Estimates for ideal, clean interfaces

[ML-estimated r²SCAN+rVV10] Fm-3m ErSb(100) on P-3m1 Sb2Te(0001): work of separation = 0.5 J/m²
[ML-estimated r²SCAN+rVV10] ZrSi2-type hafnium digermanide (001)/face-centered cubic silver (100) interface: work of separation = 1.9 J/m²
[ML-estimated r²SCAN+rVV10] rosiaite-type lead metaantimonate (10-11)/orthorhombic Cs2Se3 (110) interface: work of separation = 0.6 J/m²
[ML-estimated r²SCAN+rVV10] tetragonal Mo3B2 (110)/fcc platinum (111) interface: work of separation = 5.3 J/m²